Machine-learning estimates, not calculations

Ag(111)/Na2O(110) | surrogate r²SCAN+rVV10 (remark: this method failed a lab check: a work of adhesion's change between two substrates) | W_sep 0.83 J/m2
CoGa(110)/Pb3O4(100) interface | surrogate r²SCAN+rVV10 (remark: this method failed a lab check: work of separation) | W_sep 1.52 J/m2
WSi2(001)/cubic La(110) interface | surrogate r²SCAN+rVV10 | W_sep 3.14 J/m2
P63/mmc CrSb(0001) on P-3m1 MgBr2(0001) | surrogate r²SCAN+rVV10 (remark: this method failed a lab check: work of separation) | W_sep 0.32 J/m2